{"formula": "monoclinic Sc20Sb4As6Se9S6", "sg": "C2/m", "xc": "ML-HSE06", "estimated band gap [eV]": 0.00}
{"formula": "Sr2GeO3", "sg": "P-3", "xc": "ML-r2SCAN", "formation energy [eV/atom]": -2.52}
{"formula": "amorphous Al56Zr28Hf16 oxide", "xc": "ML-r2SCAN", "remark": "a learned potential made the glass", "static dielectric constant": 14.5}
{"formula": "a-Ge–Sb–Te–Se (12 at.% Ge, 24 at.% Sb, 16 at.% Te and 48 at.% Se)", "xc": "ML-r2SCAN", "remark": "a learned potential made the glass", "static dielectric constant": 20.1}
{"formula": "BAlSb2", "sg": "I-42d", "case": "(110) surface", "xc": "ML-r2SCAN+rVV10", "ionization energy [eV]": 4.87}
{"formula": "cubic Ba2BiCuO6(111) surface", "sg": "Fm-3m", "xc": "ML-RPBE", "adsorption energy of OH by RPBE [eV]": 0.89}
{"formula": "CsZr2(PO4)3", "sg": "R-3c", "xc": "ML-r2SCAN", "static dielectric constant": 10.0}
{"formula": "MgS/Si0.34375Ge0.65625 on Si0.75Ge0.25(001)", "xc": "ML-HSE06 + SOC", "remark": "this method failed a lab check", "electron barrier from the first layer into the second [eV]": -0.42}
{"formula": "tetragonal Sr3ZnO", "sg": "P4/mmm", "xc": "ML-HSE06", "estimated band gap [eV]": 0.00}
{"formula": "PdTi4Te8", "sg": "C2/m", "xc": "ML-r2SCAN", "bulk modulus [GPa]": 44.7}
{"formula": "interface of CdS0.75Te0.25 with In0.25Ga0.75Sb on InP(001)", "xc": "ML-HSE06 + SOC", "remark": "this method failed a lab check", "hole barrier from the first layer into the second [eV]": -1.55}
{"formula": "C2/m TaAs2(20-1) on Cmcm BaZnOS(010)", "xc": "ML-r2SCAN+rVV10 with HSE06 band edges", "remark": "this method failed a lab check", "electron barrier [eV]": 1.24}
{"formula": "Ce3Ga", "sg": "Pm-3m", "xc": "ML-r2SCAN", "estimated band gap [eV]": 0.00}
{"formula": "hexagonal Hg3OsI8", "sg": "P63mc", "case": "aluminum at the mercury position", "xc": "an ML model of the study of a defect (r2SCAN+rVV10, against HSE06's band edges)", "remark": "further charges may be stable", "defect's formation energy in mid-gap, under the growth that favours it [eV]": 0.89}
{"formula": "Na2S(110) (Fm-3m)/CdF2(110) (Fm-3m) heterointerface", "xc": "ML-r2SCAN+rVV10 with HSE06 band edges", "valence offset (film less substrate) [eV]": 3.43}
{"formula": "P4/mmm CuAu(101) on P6/mmm Li3N(10-10)", "xc": "ML-r2SCAN+rVV10 with HSE06 band edges", "remark": "this method failed a lab check", "electron barrier [eV]": 1.00}
{"formula": "rhombohedral ZnSiGeAu2O7", "sg": "R3", "case": "evaluated at temperature T = 300 K", "xc": "ML-r2SCAN", "isotopically pure lattice thermal conductivity [W/(m K)]": 2.20}
{"formula": "rhombohedral Mg3Mn4GeN8", "sg": "R3m", "xc": "ML-r2SCAN", "bulk modulus [GPa]": 175}
{"formula": "orthorhombic Ba3PdAs2(201) surface", "sg": "Pnma", "case": "from the bulk band edges", "xc": "ML-r2SCAN", "ionization energy [eV]": 2.53}
{"formula": "tetragonal BaSr2Ge2O7", "sg": "I4/mmm", "xc": "ML-r2SCAN", "electronic permittivity by r2SCAN": 4.01}
{"formula": "monoclinic Ge2Sb2O7", "sg": "P21/m", "xc": "ML-r2SCAN+U and HSE06", "static dielectric constant": 10.6}
{"formula": "orthorhombic TaCu3(021) surface", "sg": "Pmmn", "xc": "an ML model of the study of adsorption in HSE06 (starting from r2SCAN's structures)", "adsorption energy of H by HSE06 [eV]": -0.85}
{"formula": "monoclinic CdAs4Se4O3", "sg": "P21/c", "xc": "ML-HSE06+D3", "estimated band gap [eV]": 2.21}
{"formula": "LaGa2(10-11) (P6/mmm) contact on SrBiO3(10-1) (P21/c)", "xc": "ML-r2SCAN+rVV10 with HSE06 band edges", "remark": "this method failed a lab check", "electron barrier [eV]": -0.19}
{"formula": "cubic Zn", "sg": "P4132", "case": "dilute-limit Ga incorporation", "xc": "ML-r2SCAN", "heat of solution from its element [eV]": 0.13}
{"formula": "double-layer Ni2TaTe2", "xc": "ML-r2SCAN+rVV10", "remark": "this method failed a lab check", "work of separation [J/m²]": 0.373}
{"formula": "Fm-3m LiBr(100) on F-43m AlAs(100)", "xc": "ML-r2SCAN+rVV10 with HSE06 band edges", "valence offset (film less substrate) [eV]": -2.89}
{"formula": "amorphous hafnium zirconium titanium oxide (Zr/(Hf+Zr+Ti) = 0.27, Ti/(Hf+Zr+Ti) = 0.21)", "xc": "ML-r2SCAN+rVV10", "remark": "a learned potential made the glass", "density [g/cm³]": 7.34}
{"formula": "orthorhombic Ca3MgZn2Sb2As2", "sg": "P222", "xc": "ML-r2SCAN+rVV10", "hole mass [m_e]": 0.301}
{"formula": "HfO2(110) (Fm-3m)/In2O3(100) (Ia-3) heterointerface", "xc": "ML-r2SCAN+rVV10 with HSE06 band edges", "valence offset (film less substrate) [eV]": 0.31}
{"formula": "a-Al-Te-O-N (cation ratio Al:Te = 58:42, N/(N+O) = 0.44)", "xc": "ML-r2SCAN+rVV10", "remark": "a learned potential made the glass", "Young's modulus [GPa]": 99}
{"formula": "interface of AlSb with In0.3125Al0.6875As0.375Sb0.625 on InP(001)", "xc": "ML-HSE06 + SOC", "remark": "this method failed a lab check", "electron barrier from the first layer into the second [eV]": 0.09}